Machine-learning estimates, not calculations

{"compound": "monoclinic HfO2", "space_group": "P21/c", "system": "La on the Hf site paired with a K atom at an interstitial site", "method": "ML-HSE06", "remark": "shallow levels aren't counted", "energy of the +2/+1 transition above the valence band top [eV]": 0.22}
{"compound": "α-Al2O3", "system": "complex of a Mn atom occupying an Al site and Si in place of one Al atom", "method": "estimated HSE06", "remark": "shallow levels aren't counted", "E(-2/-3) − E_VBM [eV]": 7.68}